A fitted model's guesses (not simulated directly).

Ba2Ag2VF12 (#2) by ML-r2SCAN+U => shear modulus 16.4 GPa
SrMo2O4(PO4)2 (#14) by ML-r2SCAN+rVV10 => shear modulus 38.1 GPa
PdScNi4 (F-43m) by ML-DFT-r2SCAN => shear modulus 85 GPa
Na2PuS3 (#12) by ML-r2SCAN+rVV10 => shear modulus 24.7 GPa
Zr3PdS (#63) by ML-DFT-r2SCAN => shear modulus 51 GPa
ZrPt2Fe5 (#160) by ML-DFT-r2SCAN => shear modulus 64 GPa
Ni2Zn3Au6 (#12) by ML-DFT-r2SCAN => shear modulus 32.4 GPa
Gd6Ni21Bi3Sb5Pt4 (#146) by ML-DFT-r2SCAN => shear modulus 45.3 GPa
TiAl2ZnPd5 (#65) by ML-DFT-r2SCAN => shear modulus 46.8 GPa
TmCuAsO (#129) by ML-DFT-r2SCAN => shear modulus 36.8 GPa
PbTaTe2 (#194) by ML-DFT-r2SCAN => shear modulus 20.3 GPa
NaIn (#88) by ML-DFT-r2SCAN => shear modulus 13.7 GPa
Ti5Co6In (#65) by ML-DFT-r2SCAN => shear modulus 94 GPa
Nb2Al2V7Cr (#7) by ML-DFT-r2SCAN => shear modulus 60 GPa
W12H8CoNiF8O4 (C2/c) by ML-r2SCAN+rVV10 => shear modulus 27.0 GPa
SnCd2O4 (#227) by ML-DFT-r2SCAN => shear modulus 41.9 GPa
YLaAgSn (#216) by ML-DFT-r2SCAN => shear modulus 23.2 GPa
Ag2MgSiTe4 (#82) by ML-DFT-r2SCAN => shear modulus 14.0 GPa
EuZnSn (#38) by ML-DFT-r2SCAN => shear modulus 34.3 GPa
Hf3AlSb2Au4 (#119) by ML-DFT-r2SCAN => shear modulus 38.7 GPa
CsAuTe (#148) by ML-r2SCAN+rVV10 => shear modulus 6.4 GPa
AcAgO2 (#194) by ML-DFT-r2SCAN => shear modulus 20.2 GPa
ScPd3Se4 (Pm-3n) by ML-DFT-r2SCAN => shear modulus 17.5 GPa
Ti4ScRh3 (#139) by ML-DFT-r2SCAN => shear modulus 57 GPa
La5Hf3NbAl12Si (#123) by ML-DFT-r2SCAN => shear modulus 52 GPa
ordered MgSn0.5Si0.5P2 (#82) by ML-r2SCAN+rVV10 => shear modulus 33.2 GPa
Mo4NS2 (#65) by ML-DFT-r2SCAN => shear modulus 76 GPa
Zn3(BO3)F3 (#176) by ML-DFT-r2SCAN => shear modulus 44.2 GPa
Zr12Sn3Te2C5 (P63/mmc) by ML-r2SCAN+rVV10 => shear modulus 88 GPa
Dy4GeCr3 (P-42c) by ML-DFT-r2SCAN => shear modulus 35.4 GPa
RaCu2O4 (#65) by ML-r2SCAN+U => shear modulus 26.6 GPa
RbGd2F7 (#164) by ML-DFT-r2SCAN => shear modulus 29.5 GPa